A fitted model's guesses for known or invented materials (not calculations)

Task: estimate the ML-r2SCAN+rVV10 result for AuBr5Fr2Rb4 (C2/m).
Answer: estimated energy gap 3.9 eV